A fitted model's guesses for materials that may not exist.

| crystal | space group | case | method | remark | result |
|---|---|---|---|---|---|
| ordered Ga0.75Al0.25N | Cm, No. 8 | carbon-on-nitrogen substitution | ML-HSE06 | further charges may be stable | (-/0) level relative to the valence band maximum 1.01 eV |
| CaAl2/gallium nitride (0001) | - | - | ML-r2SCAN | - | interfacial energy -0.27 J m⁻² |